Predictions of a model fitted to DFT for materials that may not exist (not calculations).

compound	symmetry	case	functional	remark	result
ZrGe on GaN(000-1)	-	-	ML-r²SCAN with HSE06 band edges	this method failed a lab check	Schottky barrier height for electrons 0.50 eV
a-Be₀.₇Sr₀.₃O/4H-SiC gate stack	-	-	ML-r²SCAN with hybrid band edges	a learned potential made the glass; this method failed a lab check	electron barrier from the semiconductor into the insulator 0.84 eV
amorphous Se₆₁Sb₁₅Ge₁₃Ga₁₁	-	-	ML-r²SCAN+D3	a learned potential made the glass	estimated energy gap excluding band tails 1.72 eV
ordered ZnSe₀.₅Te₀.₅	I4̄2d	-	ML-r2SCAN	-	incompressibility 57 GPa
MnRu4Al3	P4/mmm	-	ML-r2SCAN	-	free-carrier plasma frequency 4.46 eV
GdSc₁₅O₂₄(12̄1) surface	P1	from the bulk band edges	ML-HSE06	-	IP 7.09 eV
a-Al₀.₅Ti₀.₅O₁.₀₇N₀.₄₆/monolayer MoTe₂ gate stack	-	-	ML-r²SCAN with hybrid band edges	a learned potential made the glass; this method failed a lab check	electron barrier from the semiconductor into the insulator 0.31 eV
Ir	Fm-3m	dilute Mn solute	ML-r2SCAN	-	heat of solution with respect to the pure elemental solute -0.92 eV